Sr3Si8IrPt3Pb9 in Pm-3m was studied in ML-r2SCAN, where its estimated bandgap energy equals 0.00 eV.
Within ML-r²SCAN+rVV10 with HSE06 band edges, Sb(0001)/YF₃(001) is found to have a φBn of 4.66 eV.